At the ML-DFT (r2SCAN) level, CsLuF4 (P4/mmm) shows a hole mass of 5.1 m_e.
According to ML-DFT (r2SCAN), SmHo3Te6 (P21/m) has a hole mass of 0.44 m_e.
At the ML-r2SCAN+rVV10 level, Ag2GeS3 (Cc) shows a hole mass of 1.24 m_e.
At the ML-DFT (r2SCAN) level, KMo2SbO8 (C2/c) shows a hole mass of 4.3 m_e.
According to ML-r2SCAN+U, Ba2TiMoO6 (Fm-3m) has a hole mass of 2.41 m_e.
According to ML-DFT (r2SCAN), Y3PO6 (Cmc21) has a hole mass of 2.13 m_e.
At the ML-r2SCAN+rVV10 level, FrCsNaBiBr6 (P-1) shows a hole mass of 3.9 m_e.
At the ML-DFT (r2SCAN) level, Sr2LuCu3O6 (P4/mmm) shows a hole mass of 1.68 m_e.